ML-r²SCAN gives ordered NiGe0.75Si0.25 [Pm, no. 6] (remark: without LO-TO splitting) a highest zone-center phonon frequency of 360 cm-1.